TiNiIrPt (Pmmm) was studied in ML-r2SCAN meta-GGA, where its E$_{form}$ equals -0.76 eV per atom. Within ML-r2SCAN meta-GGA, SrSeO$_3$ (strontium selenite) (#14) is found to have a hole mass of 5.3 m0. Ba$_8$Ta$_{14}$CO$_{45}$ (#55) was studied in ML-r2SCAN meta-GGA, where its hole mass equals 5.7 m0. Within ML-HSE06 hybrid DFT, a F-for-S substitution (F(S)) in Cd4TeSeS2 (I-42m, tetragonal) (remark: further charges may be stable) is found to have an ε(1+/0) − E$_v$ of 1.61 eV. Within ML-r2SCAN meta-GGA, a (101)-oriented NaAlS$_2$ surface (#122) is found to have a surface formation energy of 0.61 J/m2. Within ML-r2SCAN+D3, non-crystalline Ga$_{33}$Se$_{67}$ (remark: a learned potential made the glass) is found to have a formation energy E$_f$ of -0.46 eV per atom. NH4ScF4 (Pnma) was studied in ML-r2SCAN+rVV10, where its hole mass equals 10.0 m0. Within ML-r2SCAN+rVV10 with HSE06 band edges, the LiCl(100)/Rb$_2$PtS$_2$(011) heterojunction is found to have a barrier height for holes going from LiCl to Rb$_2$PtS$_2$ of -3.79 eV. Within ML-r2SCAN meta-GGA, Nb2Mo2NiBeAlSi (Fmmm) is found to have a compression modulus of 206 GPa. CdCu$_7$Bi$_4$S$_{10}$ (#166) was studied in ML-r2SCAN+rVV10, where its E$_{form}$ equals -0.30 eV per atom. Mg16Ti7GeO32 (C2) was studied in ML-HSE06 hybrid DFT, where its predicted bandgap equals 5.21 eV. Na$_5$CuO$_2$(CO$_3$) (#80) was studied in ML-HSE06 hybrid DFT, where its predicted bandgap equals 3.03 eV. Within ML-r2SCAN+rVV10, a (201)-oriented B$_2$Sb$_2$O surface (#12) is found to have a surface formation energy of 0.37 J/m2. non-crystalline Hf$_{0.69}$Al$_{0.23}$Ge$_{0.08}$O$_x$N$_y$ (N/(N+O) = 0.4) was studied in ML-r2SCAN with HSE06's shift (remark: a learned potential made the glass; this method failed a lab check), where its predicted Tauc band gap equals 3.62 eV. Within ML-r2SCAN+rVV10, Rb$_2$Ge$_2$Te$_5$ (#15) is found to have a predicted bandgap of 1.07 eV. bilayer HfSiTe was studied in ML-r2SCAN+rVV10 (remark: this method failed a lab check), where its work of separation equals 0.442 J/m2.